Properties predicted by machine learning for real and hypothetical materials

Crystal  Space group  System  Theory  Remark  Result
Bi (0001)–1L-HfS2 interface  -  -  ML-r2SCAN+rVV10 with HSE06 band edges  this method failed a lab check  barrier height Φ_Bn 0.2 eV
K2Ni3F8  P63mc  -  ML-r2SCAN meta-GGA  -  formation energy from the elements -2.5 eV per atom
AuHg6Te8  R-3  -  ML-r2SCAN+rVV10  -  intraband plasma frequency 2.2 eV
(110)-oriented orthorhombic CuMnO4 surface  No. 62  -  ML-r2SCAN+U+rVV10  -  ionization energy 7.7 eV
triclinic Ga(CH2Mo2)(CH4Mo2)(CH5VO3Mo2)2(VO3)(OH)2·H2O  No. 1  -  ML-HSE06+D3  -  estimated E_g 2.0 eV
cubic YScMgAl  No. 216  neutral vacancy on the yttrium sublattice, at the Y-rich extreme  ML-r2SCAN meta-GGA  -  formation enthalpy 1.6 eV
monoclinic Ca5Si2N6  No. 12  aluminum-on-silicon substitution  ML-r2SCAN with HSE06 band edges  further charges may be stable  E(0/1-) - E_VBM 0.5 eV
crystalline ZrAlC2/Al2O3 stack  -  -  ML-r2SCAN meta-GGA  a learned potential made the glass; this method failed a lab check  Φ_m,eff 3.5 eV